Estimates for ideal, clean interfaces

According to estimated r²SCAN+rVV10, a Zr5Al3C(10-10) (P63/mcm)/Pd(100) (Fm-3m) stack has a work of separation of 5.14 J/m².
At the estimated r²SCAN+rVV10 level, R-3m Bi2Te2Se(0001) on P-3m1 Li2CeP2(10-11) shows a work of separation of 0.39 J/m².
According to estimated r²SCAN+rVV10, a Cu(111) (Fm-3m)/Ga3PO7(11-20) (R3m) stack (remark: this method failed a lab check: work of separation) has a work of separation of 1.89 J/m².
According to estimated r²SCAN+rVV10, a Cu(100) (Fm-3m)/MnAl(001) (P4/mmm) stack has a work of separation of 3.16 J/m².